None of the values below was calculated or measured; each is a machine-learned estimate of what the named method would yield. Some random noise has been added.

The estimated HSE06 number for the association energy (neutral defects, positive = bound) of a Pt–Ga defect pair (PtZn–GaZn) in wurtzite zinc(II) oxide (P6_3mc, no. 186) is 0.9 eV.
For the binding energy of the complex (energy released on pairing) for neutral defects for a complex of W at the Hf position and Te at the O position in m-HfO2, the estimated HSE06 value is 0.84 eV.
The binding energy for neutral defects (isolated defects minus complex) obtained with estimated HSE06 for Ag<sub>i</sub>–O<sub>Te</sub> in zinc blende ZnTe is about 0.4 eV.
Estimated HSE06 E_bind (neutral defects, energy cost of separating the pair) for the Cr interstitial next to the Zr interstitial (Cr_i–Zr_i) in aluminum nitride: 1.7 eV.
Note on a complex of a H interstitial and substitutional Sr on the Si site (H_i–Sr_Si) in HfSiO4 (#141): binding energy (positive if they attract) (between neutral defects) with estimated HSE06 is 6.63 eV.
Modelling interstitial B next to interstitial Mn in BN (F-43m) with estimated HSE06, one finds that the association energy (positive if bound) for neutral defects is 1.0 eV.
Estimated HSE06 puts the pairing energy (neutral defects, positive = bound) for a complex of a cadmium-for-aluminum substitution and a hydrogen-for-oxygen substitution (CdAl–HO) in alpha-alumina (R-3c, rhombohedral) at 2.18 eV.
This section concerns a Zn–Li defect pair (Zn_i–Li_Mg) in magnesium monoxide (MgO) (Fm-3m, no. 225), whose binding energy (positive = bound) for neutral pair from neutral constituents in estimated HSE06 is 7.4 eV.
System: a pair made of an In-for-Al substitution and a missing Al atom in AlN (aluminum nitride); functional: estimated HSE06; binding energy for neutral defects (energy released on pairing): -0.02 eV.
For a Sc–Co defect pair (Scᵢ–Co_Al) in θ-Al₂O₃ (C2/m, monoclinic), estimated HSE06 gives the binding energy (positive if they attract) (between neutral defects) as about 3.6 eV.
